Machine-learning estimates, not calculations

Ag at a site normally held by In directly beside S occupying one O site in bixbyite In2O3 (Ia-3) was studied in surrogate HSE06, where its binding energy (positive if they attract) (Ag_In(+1) + S_O(+4) → Ag_In–S_O(+5)) equals 3.99 eV.

Within surrogate HSE06, B on the Ga site next to an O_i interstitial in β-Ga2O3 (remark: shallow levels aren't counted) is found to have a +1/0 thermodynamic level (from VBM) of 1.6 eV.

Within ML-estimated HSE06, the Ba_Ge-Li_Ge pair in rutile GeO2 is found to have a Fermi-level-dependent binding energy at the valence band's top of 2.48 eV.

Within estimated HSE06, the Li_Al-Ni_i complex in alpha-Al2O3 (R-3c) is found to have a E_B (neutral) of 7.27 eV.

Within ML-predicted HSE06, substitutional iodine on the oxygen sublattice next to substitutional manganese on the magnesium sublattice in MgO (Fm-3m) (remark: shallow levels aren't counted) is found to have a thermodynamic +1/0 level above the valence band of 4.87 eV.

Zn at an interstitial site directly beside the C-on-O substitution in zincite (ZnO) was studied in ML-HSE06, where its energy released by the reaction C_O(0) + Zn_i(+2) → C_O–Zn_i(+2) equals 0.71 eV.

A single Sr atom replacing Sc and the Sc monovacancy on neighbouring sites in bixbyite Sc2O3 was studied in surrogate HSE06, where its energy lowering upon pairing, Sr_Sc(-1) + v_Sc(-1) → Sr_Sc–v_Sc(-2) equals 0.67 eV.

Ga in place of one Zr atom next to Te on the O site in monoclinic ZrO2 was studied in estimated HSE06 (remark: shallow levels aren't counted), where its transition level above valence band (+3/+1) equals 1.53 eV.

Sb_int in the +1 charge state in WSe2 (bulk 2H) was studied in ML-estimated HSE06, where its long-range migration barrier equals 1.18 eV.

Within estimated HSE06, the first-neighbour pair formed by Y occupying one Hf site and Be at an interstitial site in polar orthorhombic HfO2 (Pca21) is found to have a E_B (neutral) of 3.44 eV.

Within estimated HSE06, Be(i)(0) in orthorhombic Si2N2O is found to have a kinetic barrier to long-range diffusion of 1.38 eV.

Within estimated HSE06, N at a site normally held by O adjacent to the Re-on-La substitution in hexagonal La2O3 (P-3m1) is found to have a fixed-charge binding energy (q = -3) of 0.44 eV.

Se substituting for O beside an Al atom occupying a Zr site in HfZrO4 (Pc) (an ordered alloy) was studied in ML-HSE06, where its binding energy (positive if they attract) (Fermi level at the host's own trapped hole's level) equals 3.19 eV.

Within ML-estimated HSE06, interstitial Cr next to an extra Ni atom between lattice sites in cubic BN is found to have a reaction energy gain for Cr_i(0) + Ni_i(0) → Cr_i–Ni_i(0) of 1.78 eV.

Y on the Hf site beside Cd at a Si site in hafnon, HfSiO4 was studied in surrogate HSE06, where its complex binding energy for total charge -1 equals 0.24 eV.

Within ML-HSE06 hybrid DFT, the complex formed by a vanadium-on-Si substitution and a Pt-on-C substitution in 4H-carborundum (remark: shallow levels aren't counted) is found to have an E_CBM - E(0/−1) of 1.05 eV.

Within ML-estimated HSE06, Ag on Si's site next to a vacancy of Si in β-Si3N4 (P63/m) (remark: shallow levels aren't counted) is found to have a thermodynamic -4/-5 level above the valence band of 3.69 eV.

The I_O-V_O pair in cubic CeO2 was studied in ML-estimated HSE06 (remark: shallow levels aren't counted), where its transition level below conduction band (+5/+3) equals 3.05 eV.

Within ML-predicted HSE06, the N vacancy paired with an extra, interstitial O atom in wurtzite GaN (P63mc) is found to have a reaction energy gain for v_N(+1) + O_i(-2) → v_N–O_i(-1) of 2.83 eV.

Within ML-estimated HSE06, the Ca_Zr-Ti_Zr complex in ZrSiO4 (I41/amd) (remark: shallow levels aren't counted) is found to have a (0/-2) level measured from the valence band maximum of 0.99 eV.

Within estimated HSE06, a complex of S on the Si site and a Na_i interstitial in diamond cubic Si is found to have a pair binding energy for a Fermi level at the valence band's top of -0.68 eV.

A Ga_Sn substitution paired with Mg at a Sn site in rutile SnO2 (P42/mnm) was studied in ML-estimated HSE06 (remark: shallow levels aren't counted), where its transition level for -1/-2 relative to the VBM equals 1.56 eV.

Within ML-r2SCAN, Br in interstitial configuration [-1] in BeO (wurtzite) is found to have a migration barrier of 1.82 eV.

Within ML-estimated HSE06, S at a site normally held by N and W at a site normally held by Al side by side in wurtzite AlN (remark: shallow levels aren't counted) is found to have a ε(0/-1) − E_V of 4.86 eV.